compound; space group; functional; result
La₂Nb₁₂Rh₂N₁₉; Fmm2; ML-r2SCAN, quasi-harmonic to first order; r2SCAN-calculated average linear thermal expansivity at T = 300 K 6.5 10⁻⁶/K
SrSi₄O₉; Pmna; ML-r²SCAN; average linear thermal expansivity at T = 300 K 5.3 10⁻⁶/K
GePdO₄; C2/c; ML-r²SCAN; average linear thermal expansivity at T = 300 K 7.6 10⁻⁶/K
Ba₂BiOsO₆; R-3; ML-r2SCAN, quasi-harmonic to first order; r2SCAN-calculated average linear thermal expansivity at T = 300 K 8.8 10⁻⁶/K